a (10$\bar{1}$2)-oriented hexagonal Ba$_3$BO$_3$As surface (space group P6$_3$/mmc) was studied in ML-r²SCAN, where its surface energy σ equals 0.68 J/m².
Within ML-r²SCAN, the (12-1) surface of PbMg16Cd7Te8S16 (space group Pm) is found to have a surface energy σ of 0.39 J/m².
a (10$\bar{1}$1)-oriented hexagonal Rh$_4$Al$_{18}$Y$_3$Ca$_3$ surface (space group P$\bar{6}$m2) was studied in ML-r²SCAN+rVV10, where its surface energy σ equals 1.52 J/m².
a (001)-oriented tetragonal ZrBa$_2$O$_4$ surface (space group I4/mmm) was studied in ML-r²SCAN, where its surface energy σ equals 0.62 J/m².
a (011)-oriented orthorhombic RuNa$_4$Se$_4$ surface (space group Pnma) was studied in ML-r²SCAN+rVV10, where its surface energy σ equals 0.38 J/m².
a (11$\bar{2}$0)-oriented trigonal SrBVO$_5$ surface (space group P3$_1$) was studied in ML-r²SCAN, where its surface energy σ equals 0.58 J/m².
Within ML-r²SCAN, a (10$\bar{1}$1)-oriented rhombohedral Pd$_2$La$_3$ surface (space group R$\bar{3}$) is found to have a surface energy σ of 0.87 J/m².
a (101)-oriented monoclinic NiNbHfB$_2$ surface (space group Pm) was studied in ML-GGA-PBEsol, where its surface energy σ equals 3.08 J/m².